Values estimated by a neural network for materials that may not exist.

formula  space group  theory  hole effective mass m_p* [m0]
Li1 Po2 Rb1 Zn1  I-4m2  ML-r2SCAN+rVV10  0.62